# Properties predicted by machine learning for real and hypothetical materials (not simulated directly)

[ML-r2SCAN with HSE06 band edges] AlGaN₂(101̄0)–Yb₃Si₅ interface (remark: this method failed a lab check): electron injection barrier = 1.7 eV
[ML-r2SCAN with HSE06 band edges] β-Ga₂O₃(2̄01)–ReSi interface (remark: this method failed a lab check): electron injection barrier = -0.1 eV
[ML-r2SCAN with HSE06 band edges] GaSb(110)–VNi₂Ga interface (remark: this method failed a lab check): electron injection barrier = 0.2 eV
[ML-r2SCAN with HSE06 band edges] Si(110)–ZrNi interface (remark: this method failed a lab check): electron injection barrier = 0.4 eV
[ML-r2SCAN with HSE06 band edges] Si(111)–HfW₂ interface, with Ga segregated at the interface (remark: this method failed a lab check): electron injection barrier = 0.4 eV
[ML-r2SCAN with HSE06 band edges] α-Ga₂O₃(0001)–Nb₃Ge interface (remark: this method failed a lab check): electron injection barrier = 0.5 eV
[ML-r2SCAN with HSE06 band edges] ZnSe(110)–CoSi₂ interface (remark: this method failed a lab check): electron injection barrier = 1.0 eV
[ML-r2SCAN with HSE06 band edges] Nb2Se3 on Cd2SeTe(110) (remark: this method failed a lab check): electron injection barrier = 0.2 eV